Please note that all values here are machine-learned estimates of the indicated method's results, not actual calculations or measurements. Some random noise has been added.

Turning to the (Ti_i + H_i) complex in antiferrodistortive strontium titanium trioxide, the surrogate hybrid DFT (HSE06) pair binding energy for neutral defects (energy cost of separating the pair) amounts to 0.6 eV.
For an indium–lithium defect pair (In_Ca–Li_i) in fluorite calcium difluoride, the pair binding energy (positive means attraction) for neutral defects at the surrogate hybrid DFT (HSE06) level of theory is 1.2 eV.
For the Au-Se pair (Au_i–Se_O) in anatase (TiO2), the surrogate hybrid DFT (HSE06) binding energy (positive if they attract) (between neutral defects) is 0.8 eV.
Surrogate hybrid DFT (HSE06) binding energy (positive if they attract) (between neutral defects) for the Niᵢ-Sn_Zn associate in wurtzite zinc oxide (P6₃mc): 0.4 eV.
[surrogate hybrid DFT (HSE06)] The E_bind for neutral pair from neutral constituents (isolated defects minus complex) for C replacing Ga neighboring Sc replacing In (C_Ga–Sc_In) in CuAu-I ordered In₀.₅Ga₀.₅As (alloy with ordered site occupancy) is 0.4 eV.
At the surrogate hybrid DFT (HSE06) level, the binding energy (energy released when two neutral defects form a neutral pair) for one N atom adsorbed on the sheet next to the W-on-Mo substitution in ML MoSe2 is 0.5 eV.
With exchange and correlation described by surrogate hybrid DFT (HSE06), the binding energy (positive if they attract) (between neutral defects) for a pair made of an As-on-O substitution and a Si-on-Ge substitution (As_O–Si_Ge) in rutile germanium oxide is -0.34 eV.
